Approximate values from a learned model for real and hypothetical materials (not simulated directly)

With ML-r2SCAN, we obtain for orthorhombic Cu5Ni2PO9 (Pmn2_1, #31) a vibrational free energy F_vib at T = 100 K of 66 meV/atom. With ML-r2SCAN, we obtain for orthorhombic CaTa2O6 (Pbcn, #60) a vibrational free energy F_vib at T = 100 K of 67 meV/atom. With ML-r2SCAN, we obtain for Zn2MoO4(TeO3) (P21) a vibrational free energy F_vib at T = 100 K of 62 meV/atom. Calculations on rhombohedral Li3Si9B36C (R3m, #160) with ML-r2SCAN yield a vibrational free energy F_vib at T = 100 K of 113 meV/atom. With ML-r2SCAN, we obtain for tetragonal Ba2CuWO6 (I4/m, #87) a vibrational free energy F_vib at T = 100 K of 53 meV/atom. Calculations on monoclinic Li2NiCr2Se6 (C2/m, #12) with ML-r2SCAN yield a vibrational free energy F_vib at T = 100 K of 28 meV/atom. Calculations on monoclinic PbBiHfO4Cl (P2_1/c, #14) with ML-r2SCAN yield a vibrational free energy F_vib at T = 100 K of 44 meV/atom. With ML-r2SCAN, we obtain for cubic Ba3F2O5S (Fm-3m, #225) a vibrational free energy F_vib at T = 100 K of 56 meV/atom. With ML-r2SCAN+rVV10, we obtain for tetragonal TlGaTe2 (P-4m2, #115) a vibrational free energy F_vib at T = 100 K of 5 meV/atom. Calculations on orthorhombic BaNiF5 (P2_12_12_1, #19) with ML-r2SCAN+U yield a vibrational free energy F_vib at T = 100 K of 48 meV/atom. Calculations on monoclinic Na3UV2S6 (C2/m, #12) with ML-r2SCAN+rVV10 yield a vibrational free energy F_vib at T = 100 K of 34 meV/atom. Calculations on Y2Al6ZnPb6 (P-3m1) with ML-r2SCAN yield a vibrational free energy F_vib at T = 100 K of 17 meV/atom. With ML-r2SCAN+rVV10, we obtain for KZr6Te2 (I4/mmm) a vibrational free energy F_vib at T = 100 K of 20 meV/atom. Calculations on FeMnSeO6 (P312) with ML-r2SCAN+U yield a vibrational free energy F_vib at T = 100 K of 77 meV/atom. With ML-r2SCAN, we obtain for orthorhombic Ba2Ti4O9F2 (Fdd2, #43) a vibrational free energy F_vib at T = 100 K of 62 meV/atom. With ML-r2SCAN+rVV10, we obtain for Sr6AlAs3S4 (Fdd2) a vibrational free energy F_vib at T = 100 K of 25 meV/atom. With ML-r2SCAN+U, we obtain for monoclinic InMoO4 (C2/c, #15) a vibrational free energy F_vib at T = 100 K of 66 meV/atom. With ML-r2SCAN, we obtain for hexagonal Zr3SnC2 (P6_3/mmc, #194) a vibrational free energy F_vib at T = 100 K of 53 meV/atom. With ML-r2SCAN+rVV10, we obtain for trigonal Na2HgTeSe (P3m1, #156) a vibrational free energy F_vib at T = 100 K of 10 meV/atom. Calculations on rhombohedral GeMn3Sn2Te8 (R3m, #160) with ML-r2SCAN yield a vibrational free energy F_vib at T = 100 K of 10 meV/atom. Calculations on CuGa2AsSe2 (I-4m2) with ML-r2SCAN yield a vibrational free energy F_vib at T = 100 K of 25 meV/atom. With ML-r2SCAN, we obtain for triclinic Cd27Be6Ga2S35 (P1, #1) a vibrational free energy F_vib at T = 100 K of 32 meV/atom. With ML-r2SCAN, we obtain for tetragonal SrMnSbF (P4/nmm, #129) a vibrational free energy F_vib at T = 100 K of 24 meV/atom. Calculations on tetragonal ScMg12 (I4/mmm, #139) with ML-r2SCAN yield a vibrational free energy F_vib at T = 100 K of 32 meV/atom.